Crystal	Space group	Method	Vibrational free energy at 100 K [meV/atom]
GaSbO4·H2O	P-1	ML-r2SCAN	127.6